Estimates for ideal, clean interfaces

Compound & Method & Remark & W$_{sep}$ [J/m2] \\
\hline
B1 CdO(100) with a tetragonal Hf$_{2}$Si(211) overlayer & ML-r2SCAN+rVV10 & this method failed a lab check: work of separation & 3.1 \\
rutile-type IrO$_{2}$(100) with an orthorhombic Ta$_{5}$B$_{6}$(010) overlayer & ML-r2SCAN+rVV10 & - & 4.13 \\
cubic K$_{2}$Se(111) with a rhombohedral In$_{6}$WO$_{12}$(0001) overlayer & ML-r2SCAN+rVV10 & - & 0.49 \\
anti-ThCr2Si2-type Gd$_{2}$BiO$_{2}$(001) with a B32 LiGa(100) overlayer & ML-r2SCAN+rVV10 & - & 1.58 \\